Calculated results with some random noise added

We ran approximate HSE06 on a vacancy on the Zn sublattice and N substituting for O side by side in InGaZnO4 (space group P2/m) (an ordered alloy) (remark: N_O–v_Zn(+3) can rearrange into a lower defect; the host may rearrange around N_O–v_Zn(+3); N_O–v_Zn can rearrange into a lower defect; N_O(+4) may not be converged) and found that its reaction energy gain for N_O(+4) + v_Zn(-1) → N_O–v_Zn(+3) is 5.29 eV.
When a nearest-neighbor pair of interstitial F and Al replacing a Ge atom in germanium is calculated with approximate HSE06, the binding energy of the 0 complex is 1.05 eV.
We ran approximate HSE06 on a complex of In at a Si site and a Se atom occupying a Si site in silicon (remark: at or just beyond a band edge in HSE06) and found that its 0/-1 thermodynamic level below the CBM is 0.27 eV.
We ran approximate HSE06 on Ga on Hf's site next to Ti on Hf's site in HfZrO4 (space group Pc) (an ordered alloy) (remark: the host may rearrange around Ga_Hf–Ti_Hf(+1)) and found that its (+1/0) level measured from the valence band maximum is 0.63 eV.
We ran approximate HSE06 on Si on Ga's site next to a vacancy of Ga in wurtzite GaN (space group P63mc) and found that its defect-pair binding energy for Si_Ga(+1) + v_Ga(-3) → Si_Ga–v_Ga(-2) is 1.9 eV.
We ran approximate HSE06 on Y substituting for Hf immediately neighbouring the C_O substitutional defect in HfO2 (space group Pca21) and found that its thermodynamic charge transition level (-2/-3) from the valence band is 3.73 eV.
We ran approximate r2SCAN on Ti on interstitial sites with charge +1 in AlAs (zinc-blende, unpaired electrons: 3) and found that its long-range migration barrier (in all three dimensions) is 2.03 eV.
We ran approximate HSE06 on Cl on O's site next to Mg on Ga's site in β-Ga2O3 (space group C2/m) and found that its binding energy, neutral complex from neutral partners is 3.99 eV.
When B on Si's site next to Sn on Si's site in low quartz (SiO2) is calculated with approximate HSE06, the 0/-1 thermodynamic level (from VBM) is 2.66 eV.
We ran approximate HSE06 on Ti at a site normally held by Si next to the F-on-C substitution in 4H-SiC and found that its fixed-charge binding energy for F_C(+1) + Ti_Si(0) → F_C–Ti_Si(+1) is 0.8 eV.
When Sc on Zr's site next to a vacancy of O in monoclinic ZrO2 (space group P21/c) is calculated with approximate HSE06, the equilibrium binding energy at the conduction band's bottom is -0.36 eV.
We ran approximate HSE06 on a complex of substitutional Na on the Mg sublattice and the O vacancy in rock-salt MgO and found that its transition level above valence band (0/-1) is 4.29 eV.